{"formula": "Nd4Ru3Mn", "sg": "P4/mmm", "xc": "ML-r2SCAN", "remark": "4f levels left out", "estimated energy band gap [eV]": 0.00}
{"formula": "Bi2MgMnO6", "sg": "C2/c", "xc": "ML-r2SCAN+U", "estimated energy band gap [eV]": 1.94}
{"formula": "TaNb6Ru5", "sg": "P2/m", "xc": "ML-r2SCAN", "estimated energy band gap [eV]": 0.00}
{"formula": "PrClF2", "sg": "P2_1/m", "xc": "ML-r2SCAN+rVV10", "remark": "4f levels left out", "estimated energy band gap [eV]": 5.87}
{"formula": "Cu2SiO4", "sg": "P2/c", "xc": "ML-r2SCAN", "estimated energy band gap [eV]": 1.20}
{"formula": "Na5Se3S2Br20", "sg": "Cccm", "xc": "ML-r2SCAN+rVV10", "estimated energy band gap [eV]": 0.11}
{"formula": "Ta3V9Ni12Sb24P4Ir26", "sg": "P-1", "xc": "ML-r2SCAN", "estimated energy band gap [eV]": 0.00}
{"formula": "Na8Sb2Se", "sg": "Immm", "xc": "ML-r2SCAN+rVV10", "estimated energy band gap [eV]": 0.84}